crystal; space group; system; method; remark; result
Mg6In5C; P2/m; -; ML-DFT-r2SCAN; -; solar-weighted absorptance of an optically thick sample 23.1 %
orthorhombic CaAg5Al7; Imm2; -; ML-DFT-r2SCAN; -; real relative permittivity (n² − k²) at 633 nm -7.5
rhombohedral Ca9Gd3Ga5Hg3Ir3O30; R-3c; at 300 K; ML-DFT-r2SCAN; -; phonon thermal diffusivity 0.91 mm²/s
monoclinic YLu3Sc2Te6; C2/m; -; ML-DFT-r2SCAN; -; imaginary part of the interband dielectric function at 0.5 eV 22.0
trigonal TaFeTe2RhSe4; P-3m1; -; ML-r2SCAN+rVV10; -; real relative permittivity (n² − k²) at 633 nm 4.6
tetragonal MgZr2Si; P4mm; -; ML-DFT-r2SCAN; -; elastic stiffness constant C44 63.2 GPa
rhombohedral Ba2SrMg9; R3m; -; ML-DFT-r2SCAN; -; solar-weighted absorptance of an optically thick sample 27.6 %
tetragonal Ge5Au4; I4/mmm; -; ML-DFT-r2SCAN; -; B/G ratio 4.86
orthorhombic Fe2Mo2O9; Cmc21; -; ML-r2SCAN+U and HSE06; -; (k_t²)_max 2.45 %
triclinic Rh4CuAs3; P-1; -; ML-DFT-r2SCAN; -; volume-normalized absorption cross section of a small nanosphere in water (400–700 nm) 13.2 μm²/μm³
trigonal YAlCF2; P3m1; -; ML-DFT-r2SCAN; -; Fröhlich polaron constant α of conduction electrons 1.70
La8Sc8Al3Ni3Ru2; C2/m; -; ML-r2SCAN+rVV10; -; imaginary part of the interband dielectric function at 0.75 eV 49.2
CuCrO4; C2/m; -; ML-DFT-r2SCAN; -; predicted SOC-corrected minimum direct gap 1.09 eV
Y2PtCN; P4/mmm; -; ML-DFT-r2SCAN; -; E_coh with spin-orbit coupling 6.28 eV/atom
tetragonal ZrIn5Te3N3; I4/mmm; -; ML-DFT-r2SCAN; -; bulk modulus 67 GPa
orthorhombic W7Tc5Zn2Si22; Cmmm; -; ML-DFT-r2SCAN; -; density 8.84 g/cm³
tetragonal SrCdO2(001) surface; I41/amd; -; ML-DFT-r2SCAN; -; predicted electronic band gap of the surface 1.37 eV
Tl/AlGaN2 (0001) metal-semiconductor junction; -; -; ML-r2SCAN with HSE06 band edges; this method failed a lab check; Schottky barrier height for holes 2.97 eV
Ba3IrPd2; Cmmm; -; ML-DFT-r2SCAN; -; Fermi-level density of states 0.393 per eV per atom
F-43m InSb (100)/P3221 SiO2 (10-11), lattice match 2; -; -; ML-r2SCAN+rVV10; -; shortest nearest-neighbour distance across the interface 2.01 Å
rhombohedral Zn2(BO3)Cl; R-3c; -; ML-DFT-r2SCAN; -; splitting of the top two valence bands 0.002 eV
orthorhombic NdFGa2; Cmcm; -; ML-DFT-r2SCAN; -; characteristic Debye temperature Θ 320 K
Cr6MnF12; R-3; -; ML-DFT-r2SCAN; -; relative change in magnetic moment per unit volumetric strain, (dM/M)/(dV/V) 0.08
Fm-3m Ag(111) on Fm-3m MgSe(100); -; -; ML-r2SCAN+rVV10; -; shortest nearest-neighbour distance across the interface 2.82 Å